Output of a DFT surrogate for materials that may not exist (not simulated directly).

CaSiTeO6 (P-31c) by ML-r2SCAN meta-GGA -> highest LO frequency of the IR-active modes 828 cm^-1